Approximate values from a learned model for possibly hypothetical materials (not first-principles results):

crystal, space group, case, theory, WF [eV]
Ag3CuS3, P21/m, (001) surface, ML-r2SCAN+rVV10, 5.59
ZnCo2Pd, Pm-3m, (211) surface, ML-DFT-r2SCAN, 4.48